ML-HSE06 gives a Cd-on-Ga antisite (Cd_{Ga}) in CdGa₂SnO₆ [R3, rhombohedral] (remark: further charges may be stable) a (+1/0) charge transition level above the VBM of 0.37 eV.
ML-r²SCAN with HSE06 band edges predicts that a Se-on-Zn antisite (Se_{Zn}) in MgZn₇Se₈ [F4̄3m, cubic] (remark: further charges may be stable) has a (+1/0) charge transition level above the VBM of 0.64 eV.
ML-r²SCAN with HSE06 band edges predicts that Co on Cu's site in CuZn2GaSe4 [I-42m] (remark: further charges may be stable) has a (+1/0) charge transition level above the VBM of 1.24 eV.
ML-r²SCAN with HSE06 band edges gives Cl substituting for O (Cl_{O}) in double perovskite Ba₂MgMoO₆ (remark: further charges may be stable) a (+1/0) charge transition level above the VBM of 2.93 eV.
ML-HSE06 gives O substituting for Cl (O_{Cl}) in orthorhombic KCaCl₃ (remark: further charges may be stable) a (+1/0) charge transition level above the VBM of 1.80 eV.
ML-HSE06 gives Se substituting for P (Se_{P}) in Cu₄SnP₁₀ [R3m, rhombohedral] (remark: further charges may be stable) a (+1/0) charge transition level above the VBM of 1.01 eV.
ML-r²SCAN+rVV10 with HSE06 band edges gives the H interstitial (Hᵢ) in V₂O₅ [Cmcm, orthorhombic] (remark: further charges may be stable) a (+1/0) charge transition level above the VBM of 2.77 eV.
ML-r²SCAN with HSE06 band edges predicts that Sc substituting for O (Sc_{O}) in TiGeO₄ [Cmmm, orthorhombic] (remark: further charges may be stable) has a (+1/0) charge transition level above the VBM of 2.65 eV.